Machine-learning estimates, not calculations

According to estimated r²SCAN+rVV10, Fd-3m LaRu2(100) on Fm-3m Al(100) has an ideal work of separation (W_sep) of 3.68 J/m².